Machine-learning estimates, not calculations

Q: What does ML-r2SCAN+rVV10 give for NdB6(111) on top of HoHg(111)?
A: The work of separation W_sep is 2.03 J m⁻².